## Rb<sub>2</sub>Li<sub>3</sub>NaF<sub>6</sub> [C2/m]
ML-r2SCAN + SOC results
valence-band spin-splitting constant: 0.0000 eV Å

## Mg5Ag4Sn [P4/mmm]
ML-DFT (r2SCAN) results
L*: 92.7